Predictions of a model fitted to DFT for known or invented materials:

[ML-r2SCAN+U] Rb2PO3 (space group Cmcm): bulk modulus B_0 = 34 GPa
[ML-r²SCAN] Ga₂Sc₈Si (space group C2/m, No. 12): bulk modulus B_0 = 70 GPa